These calculated values have been blurred a little, so none is exact.

For reference, the approximate HSE06 hybrid DFT transition level below conduction band (0/-1) for the Cl–H complex (Cl_S–H_i) in 2H-MoS2 is about -0.03 eV.
Our approximate r2SCAN meta-GGA estimate of the migration barrier (in all three dimensions) for Fe_i migration in Y2O3 (#206, bixbyite, 3+ charge state, unpaired electrons: 5) is 0.95 eV.
For the shift of the band offsets (In0.25Ga0.75N less GaN) for P substituting for N at the In0.25Ga0.75N/GaN(0001) heterointerface (2.85×10¹⁴ atoms/cm²), the approximate r2SCAN meta-GGA value is -0.2 eV.
Approximate HSE06 hybrid DFT | the C–Sr complex (C_O–Sr_Hf) in baddeleyite-type HfO2 (remark: the host may rearrange around C_O–Sr_Hf(+1)) | binding energy (positive if they attract) (C_O(+3) + Sr_Hf(-2) → C_O–Sr_Hf(+1)) | about 2.03 eV
For a system consisting of Cd3Sn on amorphous SiO2 (remark: a learned potential made the glass), the approximate r2SCAN meta-GGA unrelaxed work of separation is 0.5 J/m².
In the case of the C-segregated Σ11(113) GB of Co (2× cell, interstitial position 1), the segregation energy per defect from approximate r2SCAN meta-GGA is about -1.03 eV.
Next is Sb in Co at 650 K, where approximate r2SCAN meta-GGA puts the free energy of segregation to grain boundaries at about -0.8 eV.
Applied to the N–Si complex (N_O–Si_Al) in alpha-Al2O3, approximate HSE06 hybrid DFT gives the transition level above valence band (+3/+2) as 0.4 eV.
Evaluating the segregation energy at the deepest site for H in Cu at 850 K with approximate r2SCAN meta-GGA gives -0.18 eV.
The approximate HSE06 + SOC functional places the shift of the electron barrier for sample 13 of the junction between Si0.5Ge0.5 and amorphous Ti0.50(Si,Ge)0.50 with B in place of Ge (atomic layer 1, site 3, first coordination shell: 3 Ti, 1 Ge, 1 Si) at 0.0 eV.
For the metastable transition level below conduction band (-1/-2) for the Ca–Sc complex (Ca_Zr–Sc_Zr) in monoclinic ZrO2 (remark: the host may rearrange around Ca_Zr–Sc_Zr(-1)), the approximate HSE06 hybrid DFT value is 2.99 eV.
Approximate r2SCAN meta-GGA migration barrier (along [0 0 1]) for Ta migration by the interstitial mechanism in HfO2 (Pca21, polar orthorhombic, charge +2, unpaired electrons: 1) (remark: r2SCAN's barrier changed by +0.33 eV from the smaller supercell to the larger, so it may not be converged in the cell's size): about 2.33 eV.
Approximate HSE06 + SOC predicts the electron barrier from the first layer into the second for the Ga0.9375Al0.0625N–In0.125Al0.375Ga0.5N heterointerface, coherently strained to (0001)-oriented GaN to be -0.05 eV.
